{"formula": "R3c BiFeO3(11-20) on P63/mmc BaNiO3(10-10)", "xc": "ML-r2SCAN+rVV10 with HSE06 band edges", "valence band discontinuity ΔEv (positive if higher in BiFeO₃) [eV]": 0.75}
{"formula": "tetragonal Tl₂BeSnS₄(110)", "sg": "#121", "xc": "ML-DFT-r2SCAN", "ionisation energy [eV]": 4.95}
{"formula": "orthorhombic ScAgSn", "sg": "#44", "xc": "ML-DFT-r2SCAN", "estimated electronic band gap [eV]": 0.00}
{"formula": "monoclinic Ac₂UC₃", "sg": "#12", "xc": "ML-DFT-HSE06", "formation enthalpy [eV/atom]": -0.09}
{"formula": "monoclinic SrZnAl₂S₅", "sg": "#4", "xc": "ML-DFT-r2SCAN", "electron effective mass [m₀]": 0.51}
{"formula": "monoclinic Sc₃Ag₁₂Te₄Se₈(111)", "sg": "#8", "xc": "ML-DFT-r2SCAN", "r2SCAN Ead(OOH) [eV]": 3.53}
{"formula": "rhenium (0001) on Ti-terminated titanium aluminum carbide 312 (0001)", "xc": "ML-r2SCAN+rVV10", "remark": "this method failed a lab check", "interfacial cleavage energy [J/m2]": 5.20}
{"formula": "amorphous Ir74La16Ni10", "xc": "ML-DFT-r2SCAN", "remark": "a learned potential made the glass", "energy of formation ΔEf [eV/atom]": -0.21}
{"formula": "a-Al₂O₃ with a crystalline Au₃WC₄ metal gate, with 7 O/nm² at the interface", "xc": "ML-DFT-r2SCAN", "remark": "a learned potential made the glass", "W_sep (unrelaxed) [J/m2]": 1.95}
{"formula": "Mg₂NF (001)/lanthanum oxybromide (001) heterojunction", "xc": "ML-r2SCAN+rVV10 with HSE06 band edges", "valence band discontinuity ΔEv (positive if higher in Mg₂NF) [eV]": 3.16}
{"formula": "orthorhombic AlCu₃ReGe₃As₂", "sg": "#38", "xc": "ML-DFT-PBEsol", "incompressibility [GPa]": 124}
{"formula": "orthorhombic holmium oxyfluoride", "sg": "#62", "case": "Na interstitial defect (Naᵢ)", "xc": "an ML model of the study of a defect (r2SCAN, against HSE06's band edges, with one trapped carrier's self-interaction removed)", "remark": "further charges may be stable", "defect formation energy (DFE) with EF at the center of the band gap, under defect-favoring growth conditions [eV]": 2.10}